Predictions of a model fitted to DFT for real and hypothetical materials:

When amorphous Zr50Si26Ta24 oxide is calculated with ML-r2SCAN with HSE06's shift (remark: a learned potential made the glass; this method failed a lab check), the predicted optical band gap E$_g$ from the Tauc plot is 5.07 eV.
When non-crystalline Hf–Ge–Al–O (15.4 at.% Hf, 13 at.% Ge, 5.8 at.% Al and 65.7 at.% O) is calculated with ML-r2SCAN with HSE06's shift (remark: a learned potential made the glass; this method failed a lab check), the predicted optical band gap E$_g$ from the Tauc plot is 5.16 eV.
When amorphous Ta53Zn47 oxide is calculated with ML-r2SCAN with HSE06's shift (remark: a learned potential made the glass; this method failed a lab check), the predicted optical band gap E$_g$ from the Tauc plot is 4.65 eV.
We ran ML-r2SCAN with HSE06's shift on non-crystalline Si–Al–Y–O (20.8 at.% Si, 9 at.% Al, 6.1 at.% Y and 64.2 at.% O) (remark: a learned potential made the glass; this method failed a lab check) and found that its predicted optical band gap E$_g$ from the Tauc plot is 6.56 eV.
When non-crystalline Ta–Ge–Ti–O (17.1 at.% Ta, 8.5 at.% Ge, 4.9 at.% Ti and 69.5 at.% O) is calculated with ML-r2SCAN with HSE06's shift (remark: a learned potential made the glass; this method failed a lab check), the predicted optical band gap E$_g$ from the Tauc plot is 4.58 eV.
We ran ML-r2SCAN with HSE06's shift on non-crystalline Si–B–O–N (26.9 at.% Si, 9.5 at.% B, 54.7 at.% O and 8.9 at.% N) (remark: a learned potential made the glass; this method failed a lab check) and found that its predicted optical band gap E$_g$ from the Tauc plot is 6.12 eV.
When non-crystalline Zr–La–O (19.8 at.% Zr, 16.2 at.% La and 64 at.% O) is calculated with ML-r2SCAN with HSE06's shift (remark: a learned potential made the glass; this method failed a lab check), the predicted optical band gap E$_g$ from the Tauc plot is 5.21 eV.
We ran ML-r2SCAN with HSE06's shift on non-crystalline YTe (atomic ratio Y:Te = 23:77) (remark: a learned potential made the glass; this method failed a lab check) and found that its predicted optical band gap E$_g$ from the Tauc plot is 1.03 eV.